yttrium manganese aluminum sulfide (YMnAlS₄) (space group #74), at 300 K by ML-r2SCAN+rVV10 -> frequency ω at which the normalized cumulative κ_L reaches 90% 129 1/cm
Li₂PbTeO₆ (space group #34), at 300 K by ML-r²SCAN -> frequency ω at which the normalized cumulative κ_L reaches 90% 167 1/cm